Estimates from a network trained on simulations for real and hypothetical materials (not simulated directly).

- amorphous Fe78Mo6P16 (at.%): ML-DFT-r2SCAN (remark: a learned potential made the glass) energy of formation ΔEf -0.04 eV per atom
- Mg2PdAu5 (Pbam), Mg and Au on each other's sites, charge: 0: ML-DFT-r2SCAN energy cost of swapping two nearby atoms 0.54 eV
- amorphous (HfO2)0.708(SiO2)0.25(Y2O3)0.042: ML-DFT-r2SCAN (remark: a learned potential made the glass) static relative permittivity 14.4
- Ca4TaMn2CuO12 (P21/c, #14): ML-r2SCAN+U valence-band hole effective mass 1.66 m_0
- UMoC2 (Pnma): ML-r2SCAN, quasi-harmonic to first order average linear CTE at 300 K (r2SCAN) 5.4 10⁻⁶/K
- BaSn2W2(1 1 2) (I4/mmm, #139): ML-r2SCAN+rVV10 electron work function 3.73 eV
- Al(111) on Zr-ended CaZrO3(010) (orthorhombic perovskite structure): ML-r2SCAN+rVV10 (remark: this method failed a lab check) reversible work per unit area to separate the interface into two free surfaces 1.21 J m⁻²
- amorphous Si83Fe17 oxide: ML-r2SCAN+rVV10 (remark: a learned potential made the glass) volumetric mass density 2.50 g/cm^3
- Bi/ZnO(0001) Schottky junction: ML-DFT-r2SCAN areal energy density of the interface 0.97 J m⁻²
- BaY5Ti2Se6(20-21) (P-6m2, #187): ML-RPBE E_ads(O) from RPBE -3.01 eV
- MgGa4Ni12Pd3Rh (Cmcm), (041) surface: ML-DFT-r2SCAN electron work function 4.49 eV
- orthorhombic LaLuO3: ML-r2SCAN+U+rVV10, with HSE06's ε∞ static dielectric constant κ 30.1